Surrogate-model predictions for materials that may not exist:

Y4ON(10-1) surface (No. 10) by ML-r2SCAN -> surface energy γ 1.0 J/m^2
Al2CrFe28Sn(11-20) surface (No. 143) by ML-r²SCAN+rVV10 -> surface energy γ 2.6 J/m^2